Machine-learning estimates, not calculations

1. P63/mmc Ti3Al(10-10) on P63/mmc MoS2(0001): estimated r2SCAN+rVV10 (remark: this method failed a lab check: work of separation) interfacial work of separation 1.95 J m-2
2. rutile RuO2(100) on trigonal PtS2(0001): estimated r2SCAN+rVV10 (remark: this method failed a lab check: work of separation) interfacial work of separation 0.39 J m-2
3. β′-TaRu(101) on rock-salt TbTe(100): estimated r2SCAN+rVV10 interfacial work of separation 2.03 J m-2
4. rhombohedral Ti8C5(01-12) on hexagonal TiB2(10-12): estimated r2SCAN+rVV10 interfacial work of separation 4.24 J m-2
5. rhombohedral Bi2Te2Se(0001) on tetragonal HfO2(101): estimated r2SCAN+rVV10 interfacial work of separation 0.3 J m-2
6. tetragonal PdHg(110) on A15 Nb3Te(111): estimated r2SCAN+rVV10 interfacial work of separation 2.8 J m-2
7. marcasite-type CuSe2(101) on hexagonal Mo2GaC(10-10): estimated r2SCAN+rVV10 interfacial work of separation 1.51 J m-2
8. Pm-3m Ni3Si(111) on Pnma SrCO3(100): estimated r2SCAN+rVV10 (remark: this method failed a lab check: work of separation) interfacial work of separation 0.78 J m-2
9. R32 Ni3S2(10-11) on Pm-3m BaSnO3(100): estimated r2SCAN+rVV10 (remark: this method failed a lab check: work of separation) interfacial work of separation 1.37 J m-2
10. V(110)/Na2O(110) interface: estimated r2SCAN+rVV10 (remark: this method failed a lab check: a work of adhesion's change between two substrates) interfacial work of separation 1.77 J m-2
11. cubic LaNi2(100) on monoclinic HfSe3(001): estimated r2SCAN+rVV10 (remark: this method failed a lab check: work of separation) interfacial work of separation 1.71 J m-2
12. cubic Mo3Ge(111) on rhombohedral KErS2(0001): estimated r2SCAN+rVV10 (remark: this method failed a lab check: work of separation) interfacial work of separation 0.46 J m-2
13. cubic ThN(100) on hexagonal Re(0001): estimated r2SCAN+rVV10 interfacial work of separation 2.92 J m-2
14. tetragonal CuMnAs(100) on hexagonal ZnS(10-10) [4H polytype]: estimated r2SCAN+rVV10 (remark: this method failed a lab check: work of separation) interfacial work of separation 1.16 J m-2
15. cubic FeRh(100) on orthorhombic SiSe2(010): estimated r2SCAN+rVV10 (remark: this method failed a lab check: work of separation) interfacial work of separation 1.88 J m-2
16. Re(0001)/Sr-terminated SrZrO3(101) interface: estimated r2SCAN+rVV10 (remark: this method failed a lab check: a work of adhesion's change between two substrates) interfacial work of separation 1.05 J m-2
17. rhombohedral AgScO2(01-12) on orthorhombic AlTaO4(010): estimated r2SCAN+rVV10 interfacial work of separation 1.64 J m-2
18. Mg(0001)/N-terminated MoN(11−20) interface: estimated r2SCAN+rVV10 (remark: this method has passed no lab check, and failed one on pairs that react) interfacial work of separation 1.84 J m-2
19. L12 ScRh3(100) on cubic ZrRu(100): estimated r2SCAN+rVV10 interfacial work of separation 5.37 J m-2
20. orthorhombic VB(010) on hexagonal Mg(0001): estimated r2SCAN+rVV10 interfacial work of separation 2.83 J m-2
21. cubic ZrC(100) on trigonal BaMg2Sb2(0001): estimated r2SCAN+rVV10 (remark: this method failed a lab check: work of separation) interfacial work of separation 1.21 J m-2
22. Co(0001)/ReB2(11−20) interface: estimated r2SCAN+rVV10 (remark: this method has passed no lab check, and failed one on pairs that react) interfacial work of separation 4.61 J m-2
23. R-3c Ti2O3(01-12) on Pnma NdScO3(100): estimated r2SCAN+rVV10 (remark: this method failed a lab check: work of separation) interfacial work of separation 1.92 J m-2
24. fcc Ag(100) on bcc Nb(100): estimated r2SCAN+rVV10 interfacial work of separation 2.73 J m-2